Rough figures, taken from calculations and perturbed at random

Within approximate HSE06 hybrid DFT, a complex of germanium replacing aluminum and a hydrogen interstitial in α-aluminium oxide (R3̄c) is found to have an E_CBM - E(1-/0) of 2.33 eV.
A complex of magnesium replacing hafnium and tantalum replacing hafnium in monoclinic hafnium dioxide (P2₁/c) was studied in approximate HSE06 hybrid DFT, where its E_CBM - E(3-/2-) equals 0.07 eV.